Machine-learning estimates, not calculations

Calculations on Ti on Si moving with a neighbouring V_Si in the +1 charge state in SiC (4H) with ML-predicted r2SCAN yield an energy barrier for diffusion (excluding formation) of 5.56 eV.